Estimates, from a fitted model

Columns: ML-estimated formation enthalpy [eV/atom]; ML-estimated average volume per atom [Å³]; ML-estimated Debye characteristic temperature [kelvins]; ML-estimated melting point [K]
ReYb2O5 (No. 85): -2.92 12.4 377 2087
tin(IV) chloride: -1.07 32 135 290
GaSr6P5: -1.18 28 284 1668
Co2ZrSi: -0.67 13.2 448 1888
MnGd2B2O7: -3.18 11.1 480 1703
Mo0.91W0.09O2: -2.06 11.0 558 1835
NdP4: -0.77 21 344 1397
CoFO: -1.60 10.5 428 1210
PrTmO3: -3.85 14.5 403 2439
RhTl: -0.06 17.6 191 1313
SnSeO: -1.07 19.6 249 1160
Ho2Er2P2O11: -3.58 12.1 433 2072
Dy2Zr2S7: -2.06 21 316 1789
Os2Sm: -0.21 18.3 232 2324
Na5Pb2F13: -2.53 13.7 263 820
Ca2SiAu4: -0.65 20 193 1298